Estimates, from a fitted model

For each compound: ML-estimated lattice constant [Å]; ML-estimated thermal conductivity λ [W/(cm K)]; ML-estimated formation enthalpy [eV/atom]
AuPt (#123) | 2.929 1.22 0.03
NiPbCl6 (R-3) | 7.21 0.0088 -0.9
CNi3N (#221) | 3.785 0.158 0.10
SrGe2P2 (P42mc) | 6.261 0.0333 -0.58
Al2Ni0.01Zn0.99O4 (#227) | 8.29 0.111 -3.1
Gd0.46Y0.54Te (Fm-3m) | 6.283 0.093 -1.7
RbLiTe (P4/nmm) | 4.940 0.0132 -1.2
BMgPt5 (#123) | 4.139 0.401 -0.47
CdNdGe (#189) | 6.75 0.0195 -0.68
GaSiNi2 (#225) | 5.775 0.271 -0.44
IrMgDy4 (#216) | 14.03 0.0093 -0.44
Tb0.1Pr0.9Ni0.79Bi1.98 (#129) | 4.949 0.091 -0.66
NdCs3B6O12 (#155) | 12.14 0.0161 -2.8
Ni2Rb2TeO6 (#193) | 5.737 0.0261 -1.5
Mo0.65W0.35Te2 (P63/mmc) | 3.618 0.120 -0.25
Fe2Ca4O (#139) | 7.44 0.0194 -0.78